Properties predicted by machine learning for materials that may not exist (not first-principles results).

Crystal, Symmetry, System, Method, Remark, Result
(101̄4) MgAg₁₂Al₆ surface, R3̄, -, ML-r2SCAN meta-GGA, -, work function φ 4.30 eV
Hg₂TeI₂, I4̄2d, -, ML-r²SCAN+rVV10, -, E_form -0.26 eV atom⁻¹
InGaN2, Pmc21, Fe on Ga's site, ML-r²SCAN with HSE06 band edges, further charges may be stable, donor level (+/0) above Ev 0.51 eV
Pd₂ZnAl, Fm3̄m, -, ML-r2SCAN meta-GGA, -, unscreened plasma frequency 8.28 eV
amorphous Co50B31Zn19, -, -, ML-r2SCAN meta-GGA, a learned potential made the glass, mass density 7.79 g/cm³
Ti₃Mn₂Ga₁₂Cu, Pmmn, -, ML-r2SCAN meta-GGA, -, estimated bandgap energy 0.00 eV
"largely disordered NiBe/HfO₂, with 7 interfacial O atoms per nm²", -, -, ML-r2SCAN meta-GGA, a learned potential made the glass; this method failed a lab check, metal gate effective work function 4.32 eV
Ta₂OW, P6₃/mmc, -, ML-r2SCAN meta-GGA, -, average linear thermal expansivity at room temperature 5.8 ppm/K
Lu₂AgIn, Fm3̄m, -, ML-r²SCAN+rVV10, -, shear modulus G 36.4 GPa
HfRhAuSn, I4̄m2, -, ML-r2SCAN meta-GGA, -, shear modulus G 33.3 GPa
La₂Ag₃Ga, P4̄m2, -, ML-r2SCAN meta-GGA, -, unscreened plasma frequency 3.28 eV
scheelite-type europium(II) tungstate, -, at T = 300 K, ML-r2SCAN meta-GGA, -, lattice thermal conductivity without isotope scattering 2.92 W/m·K